Crystal; Space group; Method; Remark; Result
1L-SnS/Td-WTe2; -; ML-r2SCAN+rVV10 with HSE06 band edges; this method failed a lab check; Schottky barrier height for electrons 1.59 eV
Li4Sr2MgGe2N6; Cm; ML-DFT-r2SCAN; -; formation enthalpy -0.71 eV/atom
ScAs/Ge(111) Schottky contact; -; ML-DFT-r2SCAN; -; areal energy density of the interface 0.66 J/m²
Li2LaAlSe4; I-42m; ML-DFT-r2SCAN; -; estimated energy band gap 2.09 eV